Machine-learning estimates, not calculations

bixbyite In2O3, Zn on the In sublattice next to Se substituting for O; estimated HSE06; complex binding energy with E_F at mid-gap 1.79 eV
2H-MoS2 [P63/mmc], complex of Mo substituting for S and an extra, interstitial Ni atom; ML-HSE06; pair binding energy (Mo_S(0) + Ni_i(+1) → Mo_S–Ni_i(+1)) 0.19 eV
wurtzite GaN, nearest-neighbor pair of a Ga_i interstitial and a fluorine atom at an interstitial site; ML-predicted HSE06 (remark: shallow levels aren't counted); transition level above valence band (+2/0) 2.57 eV
germanium (Ge), complex of substitutional vanadium and nickel at an interstitial site; surrogate HSE06 (remark: shallow levels aren't counted); (+/−) level relative to the valence band maximum 0.36 eV
α-quartz SiO2, nearest-neighbor pair of an Y_Si substitution and substitutional Te on the O sublattice; ML-predicted HSE06 (remark: shallow levels aren't counted); location of ε(+2/+1) above the valence band edge 1.43 eV
ZnO [P63mc], gold migration by the interstitial mechanism, wurtzite, charge +3; estimated r2SCAN; migration barrier 1.3 eV
ceria (CeO2), P at a Ce site paired with Zn in place of one Ce atom; ML-HSE06 (remark: shallow levels aren't counted); +2/+1 ionization level above the VBM 0.62 eV
beta-SiC, Ag at a C site next to a H atom at an interstitial site; estimated HSE06 (remark: shallow levels aren't counted); ε(+1/0) above the valence band maximum 0.71 eV
zinc-blende GaAs [F-43m], Sn_Ga substitution next to interstitial Mn; ML-estimated HSE06; pair binding energy for a Fermi level at mid-gap -0.14 eV
Ru, Na_Ru + V_Ru complex, hcp; ML-estimated r2SCAN; long-range migration barrier 2.33 eV
orthorhombic Si2N2O, Ti substituting for Si beside Cl replacing a N atom; surrogate HSE06 (remark: shallow levels aren't counted); position of the -1/-2 level above the VBM 5.88 eV
ferroelectric orthorhombic HfO2, Y on Hf's site next to a vacancy of Hf; ML-HSE06; energy released by the reaction Y_Hf(-1) + v_Hf(0) → Y_Hf–v_Hf(-1) 0.37 eV
Al2O3 [R-3c], P substituting Al and migrating via a Al vacancy with charge -1, corundum; ML-estimated r2SCAN; migration energy 2.63 eV
wurtzite AlN, complex of the In-on-Al substitution and a single In atom replacing Al at nearest-neighbour separation; ML-estimated HSE06; binding energy for all-neutral constituents -0.06 eV
β-Ga2O3, Se_O substitution next to strontium replacing a gallium atom; surrogate HSE06 (remark: shallow levels aren't counted); transition level above valence band (+3/+1) 1.36 eV
bulk 2H-WS2, interstitial Cr and the Mn interstitial on neighbouring sites; ML-predicted HSE06 (remark: shallow levels aren't counted); transition level above valence band (+1/0) 1.4 eV